Estimates for ideal, clean interfaces

Fm-3m SrCl2(110) on P4/nmm LaOF(100) / ML-r2SCAN+rVV10 / work of separation 0.7 J/m²
orthorhombic WTe<sub>2</sub>(001) deposited on cubic LaSe(100) / ML-r2SCAN+rVV10 / work of separation 1 J/m²
Pm-3m Ti3InN(100) on P6/mmm SrAg5(0001) / ML-r2SCAN+rVV10 / work of separation 2.1 J/m²
orthorhombic Ni<sub>2</sub>Si(101) deposited on tetragonal Ba<sub>2</sub>OTe(001) / ML-r2SCAN+rVV10 (remark: this method failed a lab check: work of separation) / work of separation 1 J/m²
Pm-3m HoHg(100) on R-3c LaCuO3(11-20) / ML-r2SCAN+rVV10 / work of separation 5.9 J/m²
Pnma Cs2S(101) on Pna21 MgGeN2(100) / ML-r2SCAN+rVV10 / work of separation 0.8 J/m²
Pm-3m LaSn3(100) on Fm-3m Al(110) / ML-r2SCAN+rVV10 / work of separation 1.4 J/m²
La(001) on HfSi2(101) (C49 structure) / ML-r2SCAN+rVV10 (remark: this method has passed no lab check, and failed one on pairs that react) / work of separation 2.5 J/m²
orthorhombic Ta<sub>5</sub>B<sub>6</sub>(010) deposited on tetragonal Ba<sub>2</sub>PbO<sub>4</sub>(001) / ML-r2SCAN+rVV10 (remark: this method failed a lab check: work of separation) / work of separation 1.5 J/m²
P6/mmm La10Si8O3(10-10) on P42/mnm IrO2(100) / ML-r2SCAN+rVV10 / work of separation 4 J/m²
hexagonal Nb<sub>2</sub>AlC(0001) deposited on tetragonal InGaP<sub>2</sub>(112) [zincblende (110)] / ML-r2SCAN+rVV10 (remark: this method failed a lab check: work of separation) / work of separation 3.3 J/m²
cubic NiAl(110) deposited on α-Ti<sub>2</sub>Se(100) / ML-r2SCAN+rVV10 / work of separation 2.6 J/m²
A15 Nb<sub>3</sub>Te(111) deposited on CsCl-type VTc(111) / ML-r2SCAN+rVV10 / work of separation 5.5 J/m²
Pm-3m YAg(110) on Pm-3n W(100) / ML-r2SCAN+rVV10 / work of separation 3.5 J/m²
cubic NbO(110) deposited on cubic CuCl(110) / ML-r2SCAN+rVV10 (remark: this method failed a lab check: work of separation) / work of separation 1.2 J/m²
monoclinic TaSe<sub>3</sub>(001) deposited on monoclinic Cu<sub>2</sub>GeSe<sub>3</sub>(010) / ML-r2SCAN+rVV10 (remark: this method failed a lab check: work of separation) / work of separation 0.3 J/m²
hexagonal Cd(10-11) deposited on trigonal NiTe<sub>2</sub>(0001) / ML-r2SCAN+rVV10 / work of separation 0.9 J/m²
cubic PbSe(110) deposited on hexagonal Ba<sub>4</sub>Ta<sub>2</sub>O<sub>9</sub>(0001) / ML-r2SCAN+rVV10 / work of separation 0.7 J/m²
Al(111) on ZnTiO3(10−14) (ilmenite structure) / ML-r2SCAN+rVV10 (remark: this method failed a lab check: a work of adhesion's change between two substrates) / work of separation 1.3 J/m²
orthorhombic GeSe(100) deposited on monoclinic Ga<sub>2</sub>O<sub>3</sub>(100) / ML-r2SCAN+rVV10 / work of separation 0.4 J/m²
Pnma NiGe(001) on Pmn21 Cu2HgSiSe4(010) / ML-r2SCAN+rVV10 (remark: this method failed a lab check: work of separation) / work of separation 0.8 J/m²
tetragonal PaAs<sub>2</sub>(001) deposited on trigonal Nd<sub>2</sub>O<sub>2</sub>Se(0001) / ML-r2SCAN+rVV10 (remark: this method failed a lab check: work of separation) / work of separation 1 J/m²
P42/mnm V8N(110) on P63/mmc Ti(10-10) / ML-r2SCAN+rVV10 / work of separation 4.6 J/m²
body-centered cubic Mo(110) deposited on orthorhombic YFeO<sub>3</sub>(100) / ML-r2SCAN+rVV10 (remark: this method failed a lab check: work of separation) / work of separation 2.6 J/m²
cubic YB<sub>12</sub>(110) deposited on cubic NbRuSb(110) / ML-r2SCAN+rVV10 (remark: this method failed a lab check: work of separation) / work of separation 3.3 J/m²
Cd(0001) on V-ended V3Si(111) (A15 structure) / ML-r2SCAN+rVV10 (remark: this method has passed no lab check, and failed one on pairs that react) / work of separation 2.4 J/m²
N-terminated Ta<sub>2</sub>N(11−21)–Zn(0001) interface / ML-r2SCAN+rVV10 (remark: this method has passed no lab check, and failed one on pairs that react) / work of separation 1.4 J/m²
D8m W<sub>5</sub>Si<sub>3</sub>(100) deposited on cubic RbH(100) / ML-r2SCAN+rVV10 (remark: this method failed a lab check: work of separation) / work of separation 1.4 J/m²
Cmcm SrSn(111) on P-3m1 Co2AlSi2(0001) / ML-r2SCAN+rVV10 / work of separation 1.7 J/m²
hexagonal Cd(0001) deposited on orthorhombic Al<sub>4</sub>CO<sub>4</sub>(110) / ML-r2SCAN+rVV10 (remark: this method failed a lab check: work of separation) / work of separation 0.5 J/m²
orthorhombic Ni<sub>2</sub>Si(100) deposited on tetragonal Pd<sub>4</sub>S(001) / ML-r2SCAN+rVV10 / work of separation 4.1 J/m²
P63mc Ru7B3(0001) on P-3m1 MgCl2(0001) / ML-r2SCAN+rVV10 (remark: this method failed a lab check: work of separation) / work of separation 0.6 J/m²